pretty sure the ML-estimated highest phonon frequency of V0.15C2.85OF2 is 1886 cm⁻¹